Estimated by a model fitted to DFT

[ML-estimated r2SCAN+rVV10] trigonal SrZn2As2 (10-11) with a monoclinic TiS3 (001) overlayer: interface separation energy = 0.46 J m-2
[ML-estimated r2SCAN+rVV10] monoclinic As2Se3 (010) with a cubic Ni3Ge (110) overlayer (remark: this method failed a lab check: work of separation): interface separation energy = 2.19 J m-2
[ML-estimated r2SCAN+rVV10] tetragonal CaMoO4 (101) with a cubic Ir (111) overlayer (remark: this method failed a lab check: work of separation): interface separation energy = 0.88 J m-2
[ML-estimated r2SCAN+rVV10] cubic BeSe (100) with a tetragonal Nb5Si3 (110) overlayer (remark: this method failed a lab check: work of separation): interface separation energy = 2.01 J m-2
[ML-estimated r2SCAN+rVV10] Li(110) on MoSi-ended Mo3Si(001) (A15 structure) (remark: this method has passed no lab check, and failed one on pairs that react): work of interfacial separation per unit area = 2.12 J m-2
[ML-estimated r2SCAN+rVV10] tetragonal Bi2O2Se (103) with a γ-Ni (110) overlayer (remark: this method failed a lab check: work of separation): interface separation energy = 1.93 J m-2
[ML-estimated r2SCAN+rVV10] orthorhombic Pb3O4 (110) with a full-Heusler Co2FeAl (111) overlayer (remark: this method failed a lab check: work of separation): interface separation energy = 2.18 J m-2
[ML-estimated r2SCAN+rVV10] cubic ZrC (100) with an α-Tl (10-11) overlayer: interface separation energy = 1.16 J m-2